Machine-learning estimates for real and hypothetical materials:

Crystal & Space group & Case & Method & Remark & Result \\
\hline
La6Al11NbO28 & C2 & (001) surface & ML-r2SCAN & - & surface energy γ 1.35 J/m2 \\
ZrAuNaS$_{3}$ & Cmcm, no. 63 & sodium monovacancy & ML-r2SCAN with HSE06 band edges & further charges may be stable & (−1/0) level relative to the valence band maximum 0.00 eV \\
glassy Ge$_{21}$B$_{19.4}$O$_{36.3}$N$_{23.2}$ & - & - & ML-r2SCAN+rVV10 & a learned potential made the glass & formation energy relative to the pure elements -1.43 eV atom⁻¹ \\
La3Sc3Zn2Pb6S16 & R-3m & - & ML-r2SCAN & - & ΔH$_{f}$ -1.49 eV atom⁻¹ \\
BiSb9 & Cm & - & ML-r2SCAN+rVV10 & - & plasma energy 1.66 eV \\
orthorhombic BaBr$_{2}$(101) on top of hexagonal AlN(10$\bar{1}$0) & - & - & ML-r2SCAN+rVV10 & this method failed a lab check & work of separation (WoS) 0.79 J/m2 \\
WCaBa$_{2}$O$_{6}$ & I4/m, no. 87 & neodymium replacing calcium & ML-r2SCAN with HSE06 band edges & further charges may be stable; 4f levels left out & (0/+1) level relative to the valence band maximum 4.02 eV \\
Pt$_{3}$Bi$_{3}$Sn$_{6}$NaBa$_{2}$ & P6$_{3}$/mmc, no. 194 & - & ML-r2SCAN & - & incompressibility 56 GPa \\
Ag2MgGeO4 & I-4 & Li on Mg's site & ML-HSE06 & further charges may be stable & (−1/0) level relative to the valence band maximum 0.58 eV \\
glassy Y$_{29.2}$Al$_{15.7}$O$_{30.9}$N$_{24.3}$ & - & - & ML-r2SCAN+rVV10 & a learned potential made the glass & formation energy relative to the pure elements -2.67 eV atom⁻¹ \\
BaF$_{2}$(100) surface & Fm$\bar{3}$m, no. 225 & from the bulk band edges & ML-HSE06 & - & valence band maximum below the vacuum level 8.45 eV \\
OsCs$_{2}$Cl$_{5}$F & I4mm, no. 107 & - & ML-r2SCAN+rVV10 & - & electron effective mass 29 m_e \\
non-crystalline iron-zirconium-boron (50 at.% Fe, 18 at.% Zr and 32 at.% B) & - & - & ML-r2SCAN & a learned potential made the glass & density ρ 6.86 g/cc \\
PtCaP$_{2}$O$_{7}$ & Imma, no. 74 & - & ML-r2SCAN & - & electron effective mass 2.74 m_e \\
H$_{2}$InBSe$_{4}$ & I$\bar{4}$, no. 82 & - & ML-HSE06 & - & high-frequency dielectric constant ε$_{∞}$ 5.85 \\
Zn$_{5}$Pt$_{2}$ & P$\bar{1}$, no. 2 & - & ML-r2SCAN+rVV10 & - & predicted E$_{gap}$ 0.00 eV \\